Formula & Space group & Method & Result \\
\hline
CsPa$_3$O$_2$N$_4$ & #12 & ML-r2SCAN+rVV10 & incompressibility 100 GPa \\
BiScPd$_6$B & #216 & ML-DFT (PBEsol) & shear modulus μ 36.9 GPa \\